Surrogate-model predictions

3C-SiC (F-43m), B on C's site next to interstitial Mn | ML-estimated HSE06 hybrid DFT | binding energy Eb (positive means attraction) for Fermi level at the conduction band minimum: 0.75 eV
diamond cubic Si (Fd-3m), Sb on Si's site next to interstitial Fe | ML-estimated HSE06 hybrid DFT | binding energy Eb (positive means attraction) for Sb_{Si}^{+1} + Fe_{i}^{+1} ⇌ (Sb_{Si}-Fe_{i})^{+2}: -0.4 eV
gallium mononitride (GaN), pair made of substitutional C on the N site and substitutional La on the Ga site | surrogate HSE06 hybrid DFT | binding energy Eb (positive means attraction) for C_{N}^{+3} + La_{Ga}^{+1} + h⁺ ⇌ (C_{N}-La_{Ga})^{+5}: 1.63 eV
zinc-blende ZnS (F-43m), interstitial Cl next to interstitial N | ML-HSE06 hybrid DFT | binding energy Eb (positive means attraction) for Cl_{i}^{0} + N_{i}^{0} ⇌ (Cl_{i}-N_{i})^{0}: 1.35 eV
anatase titanium(IV) oxide (I4_1/amd, no. 141), pair made of substitutional Hf on the Ti site and a H interstitial defect | surrogate HSE06 hybrid DFT | binding energy Eb (positive means attraction) for Fermi level at the conduction band minimum: -0.09 eV
aluminium nitride (AlN), pair made of substitutional Sb on the Al site and a Na interstitial defect | ML-predicted HSE06 hybrid DFT | binding energy Eb (positive means attraction) for Sb_{Al}^{0} + Na_{i}^{+1} ⇌ (Sb_{Al}-Na_{i})^{+1}: 0.39 eV
bixbyite diindium trioxide, pair made of substitutional Be on the In site and a Na interstitial defect | ML-HSE06 hybrid DFT | binding energy Eb (positive means attraction) for neutral defects: 2.42 eV
monoclinic hafnium(IV) oxide, pair made of substitutional Be on the Hf site and substitutional Te on the O site | ML-estimated HSE06 hybrid DFT | binding energy Eb (positive means attraction) for Be_{Hf}^{0} + Te_{O}^{+4} ⇌ (Be_{Hf}-Te_{O})^{+4}: 5.76 eV
beta-gallium sesquioxide (C2/m, no. 12), pair made of substitutional Cl on the O site and substitutional P on the Ga site | estimated HSE06 hybrid DFT | binding energy Eb (positive means attraction) for Cl_{O}^{+1} + P_{Ga}^{0} ⇌ (Cl_{O}-P_{Ga})^{+1}: 0.38 eV
quartz (silicon(IV) oxide) (P3_221, no. 154), pair made of substitutional As on the O site and a H interstitial defect | ML-estimated HSE06 hybrid DFT | binding energy Eb (positive means attraction) for As_{O}^{+2} + H_{i}^{+1} ⇌ (As_{O}-H_{i})^{+3}: -0.73 eV
argutite (germanium(IV) oxide), pair made of substitutional Si on the Ge site and a Co interstitial defect | surrogate HSE06 hybrid DFT | binding energy Eb (positive means attraction) for Si_{Ge}^{0} + Co_{i}^{+1} ⇌ (Si_{Ge}-Co_{i})^{+1}: 0.14 eV
zinc-blende SiGe (F-43m, no. 216), pair made of substitutional N on the Si site and a Na interstitial defect, chemically ordered alloy | surrogate HSE06 hybrid DFT | binding energy Eb (positive means attraction) for N_{Si}^{-1} + Na_{i}^{+1} ⇌ (N_{Si}-Na_{i})^{0}: 0.94 eV
hafnium zirconate (HfZrO4) (Pc, no. 7), pair made of substitutional Ga on the Hf site and substitutional Ge on the Zr site, chemically ordered alloy | ML-estimated HSE06 hybrid DFT | binding energy Eb (positive means attraction) for Fermi level at the host's own trapped hole's level: 0.22 eV
diamond-cubic Ge (Fd-3m), S on Ge's site next to W on Ge's site | surrogate HSE06 hybrid DFT | binding energy Eb (positive means attraction) for S_{Ge}^{0} + W_{Ge}^{+1} ⇌ (S_{Ge}-W_{Ge})^{+1}: 1.38 eV
monoclinic zirconium(IV) oxide (P2_1/c, no. 14), pair made of substitutional Be on the Zr site and substitutional In on the Zr site | estimated HSE06 hybrid DFT | binding energy Eb (positive means attraction) for neutral defects: 1.21 eV
indium monophosphide (InP), pair made of substitutional As on the In site and substitutional La on the In site | ML-predicted HSE06 hybrid DFT | binding energy Eb (positive means attraction) for As_{In}^{+1} + La_{In}^{0} ⇌ (As_{In}-La_{In})^{+1}: 0.26 eV
corundum (aluminum(III) oxide), pair made of an O vacancy and a Ni interstitial defect | ML-HSE06 hybrid DFT | binding energy Eb (positive means attraction) for V_{O}^{0} + Ni_{i}^{-1} ⇌ (V_{O}-Ni_{i})^{-1}: 2.15 eV
β-Si3N4 (P63/m), Ge on Si's site next to interstitial K | estimated HSE06 hybrid DFT | binding energy Eb (positive means attraction) for Fermi level in the middle of the gap: 0.11 eV
indium gallium zinc oxide (InGaZnO4) (P2/m, no. 10), pair made of an O vacancy and a vanadium interstitial defect, chemically ordered alloy | ML-estimated HSE06 hybrid DFT | binding energy Eb (positive means attraction) for V_{O}^{0} + vanadium_{i}^{+1} ⇌ (V_{O}-vanadium_{i})^{+1}: 0.87 eV
h-boron nitride, pair made of substitutional O on the N site and substitutional Sc on the B site | surrogate HSE06 hybrid DFT | binding energy Eb (positive means attraction) for O_{N}^{0} + Sc_{B}^{0} ⇌ (O_{N}-Sc_{B})^{0}: 2.94 eV
cassiterite (tin(IV) oxide), pair made of substitutional Si on the Sn site and substitutional Ta on the Sn site | surrogate HSE06 hybrid DFT | binding energy Eb (positive means attraction) for Si_{Sn}^{0} + Ta_{Sn}^{+1} ⇌ (Si_{Sn}-Ta_{Sn})^{+1}: 0.21 eV
Si2N2O (Cmc21), Al on Si's site next to Ga on O's site | ML-predicted HSE06 hybrid DFT | binding energy Eb (positive means attraction) for Fermi level at the conduction band minimum: -1.85 eV
bromellite (beryllium monoxide), pair made of substitutional N on the O site and a H interstitial defect | surrogate HSE06 hybrid DFT | binding energy Eb (positive means attraction) for N_{O}^{-1} + H_{i}^{-1} ⇌ (N_{O}-H_{i})^{-2}: -0.65 eV
CuAu-type InGaAs2, pair made of substitutional I on the As site and interstitial In, chemically ordered alloy | estimated HSE06 hybrid DFT | binding energy Eb (positive means attraction) for I_{As}^{+2} + In_{i}^{+1} + 2 e⁻ ⇌ (I_{As}-In_{i})^{+1}: -0.21 eV